Surrogate-model predictions for real and hypothetical materials (not first-principles results):

an ML model of a dielectric-dependent hybrid + SOC predicts that the interface of PbSn0.5Ti0.5O3 with AgNbO3 (substrate: SrSnO3(001)) (remark: this method failed a lab check) has an electron barrier from PbSn0.5Ti0.5O3 into AgNbO3 of -0.91 eV.

ML-r2SCAN meta-GGA gives LaGdO2 (R-3m, No. 166) a Drude plasma frequency of 3.49 eV.

ML-r2SCAN meta-GGA gives the (001) surface of BaSrCu2S3 (C2/m, No. 12) a surface energy γ of 0.48 J m-2.

ML-r²SCAN+rVV10 gives amorphous 77Ta2O5·23Lu2O3 (remark: a learned potential made the glass) a density of 7.99 g/cc.

an ML model of a dielectric-dependent hybrid + SOC predicts that the interface of YInO3 with K0.5Ag0.5NbO3 (substrate: Y0.5Bi0.5LuO3(001)) (remark: this method failed a lab check) has an electron barrier from YInO3 into K0.5Ag0.5NbO3 of -1.70 eV.

ML-r2SCAN meta-GGA gives the (10-10) surface of Co5Ge (P-3m1, No. 164) a surface energy γ of 1.99 J m-2.

ML-r2SCAN meta-GGA gives the Cu host with Cd solute at T = 850 K a free energy of grain boundary segregation of -0.49 eV.

ML-r²SCAN with HSE06's shift gives a-Ag31Ge53Te16 (remark: a learned potential made the glass; this method failed a lab check) an estimated Tauc gap of 0.31 eV.

ML-HSE06 + SOC gives In0.1875Al0.625Ga0.1875N/In0.25Al0.625Ga0.125N on In0.375Al0.625N(0001) (remark: this method failed a lab check) a hole barrier from In0.1875Al0.625Ga0.1875N into In0.25Al0.625Ga0.125N of -0.03 eV.

ML-r²SCAN+rVV10 predicts that a-Al76Sb12Se12 (remark: a learned potential made the glass) has a modulus of elasticity of 68 GPa.

ML-r²SCAN+rVV10 predicts that an Au(110) contact to monolayer ZrS3 has an unrelaxed work of separation W_sep of 0.71 J m-2.

ML-r2SCAN meta-GGA predicts that Er6As4Se3O12 (P4) has an ε(0) of 16.5.

ML-r²SCAN+rVV10 predicts that Be3In2O4 (I-4m2, No. 119) has a bulk modulus B0 of 100 GPa.

ML-r²SCAN+rVV10 predicts that the (30-31) surface of Ca4Zn3In3Pd3 (P63/mmc) has a WF of 3.43 eV.

ML-r2SCAN meta-GGA gives Rb4NaNb5O15 (Pm, No. 6) a shear modulus G of 60 GPa.

ML-r²SCAN+rVV10 predicts that C6H8Mg2O10S2 (P-1, No. 2) has a heat of formation of -1.12 eV atom⁻¹.